Machine-learning estimates, not calculations

When a nearest-neighbor pair of substitutional C on the O sublattice and Al at a Sn site in rutile SnO2 (P42/mnm) is calculated with estimated HSE06, the neutral complex dissociation energy is 3.44 eV.
We ran surrogate HSE06 on the nearest-neighbour pair of a single Be atom replacing In and a vacancy left by a missing O atom in crystalline InGaZnO4, with Ga and Zn ordered in rows and found that its Fermi-level-dependent binding energy at the valence band's top is 0.51 eV.
When a nearest-neighbor pair of a H interstitial and Li at a Ge site in rutile GeO2 is calculated with ML-predicted HSE06, the binding energy in the neutral charge state is 4.32 eV.
When interstitial H atoms [-1] in WSe2 (P63/mmc) (bulk 2H) is calculated with estimated r2SCAN, the activation energy for migration is 0.9 eV.
When the Lu_Hf substitutional defect next to the N_i defect in monoclinic HfO2 (P21/c) is calculated with ML-HSE06 (remark: shallow levels aren't counted), the ε(+2/+1) − E_V is 1.25 eV.
We ran estimated r2SCAN on Hf interstitial, q = +4 in Y3Al5O12 (garnet) and found that its migration barrier is 1.65 eV.
We ran ML-predicted HSE06 on a complex of substitutional O on the N site and one K atom in place of a host Ga atom at nearest-neighbour separation in wurtzite GaN (P63mc) (remark: shallow levels aren't counted) and found that its transition level above valence band (0/-1) is 0.95 eV.
We ran ML-predicted HSE06 on the Hf_La-S_O complex in hexagonal La2O3 (remark: shallow levels aren't counted) and found that its transition level above valence band (+3/+1) is 1.98 eV.
When interstitial F next to interstitial Mn in silicon is calculated with ML-estimated HSE06, the binding energy (positive if they attract) (F_i(+1) + Mn_i(0) → F_i–Mn_i(+1)) is 1.26 eV.
We ran ML-r2SCAN on vacancy-mediated P diffusion in MgO (Fm-3m) (rock-salt, on Mg's site, paired with a vacancy of Mg, charge +1) and found that its migration energy is 3.15 eV.
We ran estimated HSE06 on a nearest-neighbor pair of scandium substituting for aluminum and manganese in place of one aluminum atom in theta-Al2O3 and found that its neutral-state association energy is 0.12 eV.
We ran estimated HSE06 on a Ge vacancy beside a Te atom occupying a Ge site in germanium and found that its binding energy (positive if they attract) (between neutral defects) is 3.06 eV.
We ran surrogate HSE06 on the Be-on-Ga substitution as a nearest neighbour of one Nb atom in place of a host Ga atom in β-Ga2O3 and found that its pair binding energy at total charge +1 is 1.11 eV.
When Si-site Li with an adjacent Si vacancy in the -1 charge state in SiC (4H) is calculated with surrogate r2SCAN, the hopping barrier for long-range diffusion is 4.23 eV.
We ran ML-HSE06 on the Sr-on-Hf substitution adjacent to the Zr vacancy in HfZrO4 (Pc) (an ordered alloy) (remark: shallow levels aren't counted) and found that its transition level below conduction band (-4/-6) is 3.07 eV.
When a nearest-neighbor pair of W at a B site and substitutional K on the B sublattice in cubic BAs is calculated with ML-predicted HSE06 (remark: shallow levels aren't counted), the 0/-1 transition level relative to the CBM (downward) is 0.43 eV.